Estimates for ideal, clean interfaces

Task: estimate the surrogate r²SCAN+rVV10 result for β′-NbRu(111) deposited on tetragonal AlInP2(112) [zincblende (110)] (remark: this method failed a lab check: work of separation).
Answer: work of separation 2.9 J/m^2

Task: estimate the surrogate r²SCAN+rVV10 result for MAX-phase Ti2GaN(10-11) deposited on tetragonal BiOCl(001) (remark: this method failed a lab check: work of separation).
Answer: work of separation 0.8 J/m^2

Task: estimate the surrogate r²SCAN+rVV10 result for Sr(111) on RuO2(100) (rutile structure) (remark: this method has passed no lab check, and failed one on pairs that react).
Answer: work of separation 3.2 J/m^2

Task: estimate the surrogate r²SCAN+rVV10 result for orthorhombic Nb2C(100) deposited on ε-Cu15Si4(100).
Answer: work of separation 3.7 J/m^2

Q: What does surrogate r²SCAN+rVV10 give for trigonal Li2ZrF6(20-21) deposited on tetragonal PtS(101)?
A: The work of separation is 0.2 J/m^2.

Q: What does surrogate r²SCAN+rVV10 give for Fm-3m ZrB12(110) on I-42d CuAlS2(110) (remark: this method failed a lab check: work of separation)?
A: The work of separation is 2 J/m^2.

Q: What does surrogate r²SCAN+rVV10 give for SnO2(101) covered by Sb(0001) (remark: this method failed a lab check: a work of adhesion's change between two substrates)?
A: The work of separation is 0.6 J/m^2.

Task: estimate the surrogate r²SCAN+rVV10 result for Pm-3m RuAl(100) on R-3 CrI3(0001) (remark: this method failed a lab check: work of separation).
Answer: work of separation 1.7 J/m^2

Task: estimate the surrogate r²SCAN+rVV10 result for Fd-3m Bi2Sn2O7(110) on R3m GeTe(11-20).
Answer: work of separation 0.5 J/m^2

Q: What does surrogate r²SCAN+rVV10 give for LaScO3(001) covered by Cu(001) (remark: this method failed a lab check: a work of adhesion's change between two substrates)?
A: The work of separation is 1.3 J/m^2.

Q: What does surrogate r²SCAN+rVV10 give for orthorhombic PdSe2(001) deposited on orthorhombic KAuO2(010)?
A: The work of separation is 0.3 J/m^2.

Q: What does surrogate r²SCAN+rVV10 give for cubic LaRh2(110) deposited on rhombohedral KPrO2(10-14) (remark: this method failed a lab check: work of separation)?
A: The work of separation is 1.1 J/m^2.

Task: estimate the surrogate r²SCAN+rVV10 result for cubic CuI(100) deposited on monoclinic Li3TaO4(001).
Answer: work of separation 0.5 J/m^2

Q: What does surrogate r²SCAN+rVV10 give for cubic Cu3Au(100) deposited on rhombohedral RbSmO2(0001) (remark: this method failed a lab check: work of separation)?
A: The work of separation is 0.5 J/m^2.

Q: What does surrogate r²SCAN+rVV10 give for tetragonal Hf3Si2(111) deposited on tetragonal RbAlF4(100) (remark: this method failed a lab check: work of separation)?
A: The work of separation is 1 J/m^2.

Q: What does surrogate r²SCAN+rVV10 give for orthorhombic Pd2B(101) deposited on cubic Ba2MgWO6(111) (remark: this method failed a lab check: work of separation)?
A: The work of separation is 1.3 J/m^2.